Within ML-r2SCAN meta-GGA, CaLaSn$_{3}$Sb$_{3}$Ir$_{2}$ (space group No. 187) is found to have a Young's modulus of elasticity of 91 GPa.

Zr2CoCuIn2 (space group P3m1) was studied in ML-r2SCAN+rVV10, where its Young's modulus of elasticity equals 154 GPa.

Sr$_{6}$Al$_{8}$Ga$_{3}$Ir$_{3}$Rh$_{3}$ (space group No. 1) was studied in ML-r2SCAN meta-GGA, where its Young's modulus of elasticity equals 91 GPa.

CaAu$_{2}$F$_{8}$ (space group No. 97) was studied in ML-r2SCAN meta-GGA, where its Young's modulus of elasticity equals 47.3 GPa.